Task: estimate the ML-HSE result for ZnIn3Cu5Si4Pb2Se14 (space group P6_3/mmc).
Answer: optical permittivity ε_opt 8.3

Task: estimate the ML-HSE result for thoreaulite (SnTa2O6).
Answer: optical permittivity ε_opt 5.22

Q: What does ML-HSE give for CaSiF6 (space group R-3)?
A: The optical permittivity ε_opt is 1.86.

Task: estimate the ML-r²SCAN result for RbNbO3 (space group Cm).
Answer: ion-clamped dielectric constant (r²SCAN) 4.22

Q: What does ML-HSE06, on the structure from r²SCAN+U give for C19H15N3OS (space group P2_1)?
A: The HSE06 electronic dielectric constant is 3.09.

Q: What does ML-r²SCAN give for Ruddlesden–Popper Na2La2Ti3O10?
A: The optical permittivity ε_opt is 4.79.

Task: estimate the ML-r²SCAN result for NaAgIn2O4 (space group P6_3/mmc).
Answer: optical permittivity ε_opt 4.21

Q: What does ML-r²SCAN give for Mg6Ti3V4P2O27 (space group C2/c)?
A: The optical permittivity ε_opt is 4.01.

Q: What does ML-r²SCAN+U and HSE06 give for Ba4ZnNiSi4O14 (space group P-4)?
A: The optical permittivity ε_opt is 2.86.

Task: estimate the ML-HSE result for YHgInS4 (space group Imma).
Answer: optical permittivity ε_opt 6.52

Q: What does ML-PBE0 give for BaMgTiSnO6 (space group F-43m)?
A: The optical permittivity ε_opt is 4.26.

Task: estimate the ML-HSE06, on the structure from r²SCAN result for Na2HgGeO4 (space group I-4).
Answer: HSE06 electronic dielectric constant 3.15

Task: estimate the ML-r²SCAN result for ZnAl4P4Se (space group Imm2).
Answer: ion-clamped dielectric constant (r²SCAN) 7.26

Task: estimate the ML-r²SCAN result for Li6CaCd3Sb2O12 (space group P2).
Answer: ion-clamped dielectric constant (r²SCAN) 3.71

Task: estimate the ML-r²SCAN and r²SCAN+rVV10 result for GaAlSe3 (space group Cc).
Answer: optical permittivity ε_opt 6.26

Task: estimate the ML-r²SCAN and r²SCAN+rVV10 result for Bi7MoSb24S48 (space group Cm).
Answer: optical permittivity ε_opt 10.6

Task: estimate the ML-r²SCAN result for KLiMgS2 (space group I-4m2).
Answer: ion-clamped dielectric constant (r²SCAN) 3.52

Task: estimate the ML-HSE result for ScTaO4 (space group I4).
Answer: optical permittivity ε_opt 4.09

Q: What does ML-r²SCAN+U and HSE06 give for GaBiSe2O (space group P-1)?
A: The optical permittivity ε_opt is 7.60.

Q: What does ML-r²SCAN+U and HSE06 give for Fe2CoAgF12 (space group Pbcn)?
A: The optical permittivity ε_opt is 3.00.

Task: estimate the ML-r²SCAN result for CrPoAt (space group P21/m).
Answer: optical permittivity ε_opt 10.8

Task: estimate the ML-r²SCAN+U result for LaNi4Mo2O13 (space group P1).
Answer: optical permittivity ε_opt 5.70

Q: What does ML-r²SCAN and PBEsol give for Lu2S3 (space group Pmna)?
A: The optical permittivity ε_opt is 6.76.

Task: estimate the ML-HSE06, on the structure from r²SCAN+U result for RaSrNi4V4O16 (space group I-4c2).
Answer: HSE06 electronic dielectric constant 4.09

Q: What does ML-r²SCANh give for K3PrSmW4N11 (space group P-1)?
A: The optical permittivity ε_opt is 4.91.

Task: estimate the ML-r²SCAN result for Li3YGa2O6 (space group P-31m).
Answer: ion-clamped dielectric constant (r²SCAN) 3.56

Q: What does ML-HSE give for GaHf3Zr3TaO16 (space group P1)?
A: The optical permittivity ε_opt is 4.49.

Task: estimate the ML-HSE result for Sr3Sc2O5Te (space group P4/mmm).
Answer: optical permittivity ε_opt 4.46

Task: estimate the ML-r²SCAN+U and HSE06 result for CsNaLuFe2O5 (space group Cmcm).
Answer: optical permittivity ε_opt 3.95

Task: estimate the ML-r²SCAN result for Dy2Sn2O7 (space group Fd-3m).
Answer: ion-clamped dielectric constant (r²SCAN) 4.05

Task: estimate the ML-HSE result for K2Na4(O2)3 (space group Pbca).
Answer: optical permittivity ε_opt 2.35

Q: What does ML-r²SCAN give for RaZn(PO4)F (space group P2_1)?
A: The ion-clamped dielectric constant (r²SCAN) is 2.75.